Estimates for ideal, clean interfaces

P63/mmc Co(0001) on F-43m GaN(111)A by surrogate r²SCAN+rVV10 (remark: this method failed a lab check: work of separation) -> W_sep 3.83 J m-2
rhombohedral LaCuO₃(01-12) on hexagonal Ni₃N(0001) by surrogate r²SCAN+rVV10 -> W_sep 3.82 J m-2
orthorhombic CaZrO₃(010) on cubic AgBr(100) by surrogate r²SCAN+rVV10 -> W_sep 1.01 J m-2
Fm-3m K2S(111) on P42/nmc ZrO2(100) by surrogate r²SCAN+rVV10 -> W_sep 0.47 J m-2
tetragonal SnO(001) on tetragonal TlAlF₄(001) by surrogate r²SCAN+rVV10 -> W_sep 0.28 J m-2
tetragonal MoSi₂(001) on orthorhombic TiSi(210) by surrogate r²SCAN+rVV10 -> W_sep 2.64 J m-2
C2/m Pt3Si(11-1) on P4/nmm AgLaOS(001) by surrogate r²SCAN+rVV10 (remark: this method failed a lab check: work of separation) -> W_sep 1.97 J m-2
I4/mcm RbN3(001) on Fm-3m MgO(100) by surrogate r²SCAN+rVV10 -> W_sep 0.42 J m-2
tetragonal Sn(100) on β-ThCl₄(101) by surrogate r²SCAN+rVV10 (remark: this method failed a lab check: work of separation) -> W_sep 0.22 J m-2
Fd-3m HfW2(100) on Fd-3m LaPt2(110) by surrogate r²SCAN+rVV10 -> W_sep 4.1 J m-2
TiSi₂(010) [Fddd] on SnSe(010) [Cmcm] by surrogate r²SCAN+rVV10 (remark: this method failed a lab check: work of separation) -> W_sep 0.97 J m-2
orthorhombic TiSi(001) on fcc Pd(111) by surrogate r²SCAN+rVV10 -> W_sep 4.2 J m-2
Au(001) on PbWO4(101) (scheelite structure) by surrogate r²SCAN+rVV10 (remark: this method failed a lab check: a work of adhesion's change between two substrates) -> W_sep 0.54 J m-2
Cu3Au-type PaIr₃(100) on hexagonal WC(11-20) by surrogate r²SCAN+rVV10 -> W_sep 4.75 J m-2
M′-fergusonite-structured YTaO₄(010)/Pb(111) interface by surrogate r²SCAN+rVV10 (remark: this method failed a lab check: a work of adhesion's change between two substrates) -> W_sep 0.44 J m-2
tetragonal W₅Si₃(100) on cubic V₃Ge(100) by surrogate r²SCAN+rVV10 -> W_sep 3.71 J m-2
α-MoB-structured MoB(110)/In(101) interface by surrogate r²SCAN+rVV10 (remark: this method has passed no lab check, and failed one on pairs that react) -> W_sep 2.04 J m-2
orthorhombic Ir₂Si(001) on orthorhombic ZrSi(111) by surrogate r²SCAN+rVV10 -> W_sep 3.9 J m-2
cubic Ta₃Al₂C(100) on antiperovskite Ti₃AlC(111) by surrogate r²SCAN+rVV10 -> W_sep 4.3 J m-2
cubic Ca(100) on orthorhombic Ru₄Si₃(001) by surrogate r²SCAN+rVV10 -> W_sep 2.74 J m-2
orthorhombic ZrPtGe(001) on tetragonal TaP(103) by surrogate r²SCAN+rVV10 -> W_sep 2.55 J m-2
P6/mmm NbB2(0001) on Immm Ti3B4(001) by surrogate r²SCAN+rVV10 -> W_sep 4.26 J m-2
cubic TaN(100) on C49 ZrSi₂(021) by surrogate r²SCAN+rVV10 -> W_sep 2.13 J m-2
Zr-terminated aluminium diboride-structured ZrB₂(0001)/Pb(001) interface by surrogate r²SCAN+rVV10 (remark: this method has passed no lab check, and failed one on pairs that react) -> W_sep 2.48 J m-2